Estimated by a model fitted to DFT

According to ML-r²SCAN+rVV10, Fm-3m RbF(100) on Cmc21 Rb2S3(110) has a work of separation of 0.2 J/m².

At the ML-r²SCAN+rVV10 level, tetragonal BaAl2Te4(100) covered by orthorhombic Pd3S(001) (remark: this method failed a lab check: work of separation) shows a work of separation of 1.2 J/m².

At the ML-r²SCAN+rVV10 level, Pm-3m Ni3Si(111) on Pm-3m LaCd(111) shows a work of separation of 2.7 J/m².

According to ML-r²SCAN+rVV10, orthorhombic Bi2GeO5(100) covered by cubic ZrRu(111) (remark: this method failed a lab check: work of separation) has a work of separation of 2.9 J/m².

According to ML-r²SCAN+rVV10, Ta(110) on MoN-ended MoN(11−20) (δ-MoN structure) (remark: this method has passed no lab check, and failed one on pairs that react) has a work of separation of 4.9 J/m².

At the ML-r²SCAN+rVV10 level, cubic TiIr3(100) covered by tetragonal MnIr(101) shows a work of separation of 5.2 J/m².

According to ML-r²SCAN+rVV10, trigonal SrZn2P2(10-11) covered by cubic Na2Se(110) has a work of separation of 0.6 J/m².

At the ML-r²SCAN+rVV10 level, hexagonal Zr5Al3C(10-11) covered by hexagonal Sc5Ge3(10-11) shows a work of separation of 3.3 J/m².

At the ML-r²SCAN+rVV10 level, cubic SrTiO3(110) covered by orthorhombic MoO3(100) shows a work of separation of 0.4 J/m².

According to ML-r²SCAN+rVV10, P-3m1 TiS2(0001) on Pnma K2SO4(100) has a work of separation of 0.2 J/m².

At the ML-r²SCAN+rVV10 level, I4/mcm Cr5B3(101) on Pm-3m PdCu3(110) shows a work of separation of 4 J/m².

At the ML-r²SCAN+rVV10 level, cubic K(100) covered by tetragonal TiGa3(112) shows a work of separation of 0.9 J/m².

According to ML-r²SCAN+rVV10, Fm-3m Ag(111) on Pnnm PtGe2(010) has a work of separation of 1.8 J/m².

According to ML-r²SCAN+rVV10, tetragonal SnO(001) covered by tetragonal TiAl(110) (remark: this method failed a lab check: work of separation) has a work of separation of 1 J/m².

According to ML-r²SCAN+rVV10, tetragonal Ba2PbO4(001) covered by tetragonal Nb4N5(001) (remark: this method failed a lab check: work of separation) has a work of separation of 2.3 J/m².

According to ML-r²SCAN+rVV10, cubic KMgF3(100) covered by cubic GaAs(110) has a work of separation of 0.3 J/m².

According to ML-r²SCAN+rVV10, hexagonal AlN(0001)A covered by monoclinic MnPS3(001) has a work of separation of 1.1 J/m².

At the ML-r²SCAN+rVV10 level, W(100) [Pm-3n] covered by cubic TbAs(100) shows a work of separation of 2.7 J/m².

At the ML-r²SCAN+rVV10 level, Tl(0001)/CuAl2-type Ta2B(101) (remark: this method has passed no lab check, and failed one on pairs that react) shows a work of separation of 2.1 J/m².

According to ML-r²SCAN+rVV10, La(001)/TaN-ended ε-Fe2N-type Ta2N(−12−11) (remark: this method has passed no lab check, and failed one on pairs that react) has a work of separation of 2.6 J/m².

According to ML-r²SCAN+rVV10, cubic Ni3Si(100) covered by tetragonal CuAl2(110) has a work of separation of 4.7 J/m².

According to ML-r²SCAN+rVV10, monoclinic MoO2(10-1) covered by W(110) [Pm-3n] has a work of separation of 3 J/m².

At the ML-r²SCAN+rVV10 level, tetragonal MgH2(100) covered by cubic Au(100) (remark: this method failed a lab check: work of separation) shows a work of separation of 1.5 J/m².

At the ML-r²SCAN+rVV10 level, Ni(001)/ilmenite-type ZnTiO3(0001) (remark: this method failed a lab check: a work of adhesion's change between two substrates) shows a work of separation of 1.4 J/m².

At the ML-r²SCAN+rVV10 level, cubic ScRh3(100) covered by hexagonal Ru(10-10) shows a work of separation of 5.4 J/m².

At the ML-r²SCAN+rVV10 level, hexagonal Be(0001) covered by tetragonal NbTe4(100) shows a work of separation of 0.5 J/m².

According to ML-r²SCAN+rVV10, P4/nmm BaHfN2(001) on Pbcm CaNb2O4(100) has a work of separation of 1.1 J/m².

According to ML-r²SCAN+rVV10, tetragonal PbClF(001) covered by cubic AcH2(110) (remark: this method failed a lab check: work of separation) has a work of separation of 0.7 J/m².

At the ML-r²SCAN+rVV10 level, Au(111)/TiO2(001) (anatase type) (remark: this method failed a lab check: a work of adhesion's change between two substrates) shows a work of separation of 0.6 J/m².

According to ML-r²SCAN+rVV10, orthorhombic Co2Si(101) covered by hexagonal TaSi2(0001) has a work of separation of 4.8 J/m².

According to ML-r²SCAN+rVV10, P63/mmc Ti3SiC2(0001) on Fm-3m Rb2S(111) (remark: this method failed a lab check: work of separation) has a work of separation of 0.7 J/m².

According to ML-r²SCAN+rVV10, cubic Mg2Sn(110) covered by cubic HfIr3(111) (remark: this method failed a lab check: work of separation) has a work of separation of 2.8 J/m².